Machine-learning estimates, not calculations

ML-HSE06 gives sulfur hopping via vacancies in SiC (space group P63mc) (4H, on C's site, paired with a vacancy of C, charge -2) an energy barrier for diffusion (excluding formation) of 4.07 eV.

estimated HSE06 gives Hf atom at an interstitial site with charge +2 in Y3Al5O12 (space group Ia-3d) (garnet) a rate-limiting migration barrier of 1.51 eV.

surrogate r2SCAN predicts that Sn(i) carrying total charge +2 in Sc2O3 (bixbyite) has a migration energy of 1.65 eV.

ML-estimated r2SCAN predicts that Mo migration by the interstitial mechanism in ZnTe (space group F-43m) (zinc-blende, charge 0) has a migration barrier of 0.98 eV.

ML-predicted HSE06 predicts that As(i) carrying total charge 0 in GaP (zinc-blende) has a migration barrier of 0.73 eV.

estimated r2SCAN predicts that interstitial Pt with charge +1 in C (diamond-cubic) has a rate-limiting migration barrier of 3.64 eV.

ML-r2SCAN gives S(i) in the 0 charge state in BeO (space group P63mc) (wurtzite) a long-range migration barrier of 1.45 eV.

ML-estimated HSE06 gives Sb in interstitial configuration with charge +3 in Al2O3 (corundum) a hopping barrier for long-range diffusion of 2.91 eV.

ML-predicted HSE06 gives Ni migration by the interstitial mechanism in La2O3 (space group P-3m1) (hexagonal, charge +1) a long-range migration barrier of 0.65 eV.

surrogate r2SCAN predicts that interstitial H atoms in the -1 charge state in SiO2 (α-quartz) has a rate-limiting migration barrier of 0.7 eV.

ML-predicted r2SCAN predicts that Zr_Si–V_Si pair carrying total charge -2 in Si (diamond-cubic) has a migration energy of 2.16 eV.

estimated HSE06 gives interstitially diffusing Si, q = +2 in SnO (space group P4/nmm) (tetragonal) a migration barrier of 1.07 eV.

ML-estimated HSE06 predicts that diffusing Au interstitials [+2] in Hf0.5Zr0.5O2 in hafnia's polar orthorhombic form, with Hf and Zr in alternate (001) planes has a migration barrier of 1.67 eV.

estimated r2SCAN gives diffusing Pd interstitials [+1] in CdTe (space group F-43m) (zinc-blende) a long-range migration barrier of 0.35 eV.

ML-estimated r2SCAN gives Sr interstitial, q = +2 in ZrO2 (monoclinic) a migration barrier of 2.3 eV.

estimated r2SCAN predicts that the -1 state of N in interstitial configuration in Y2O3 (bixbyite) has a diffusion barrier of 1.63 eV.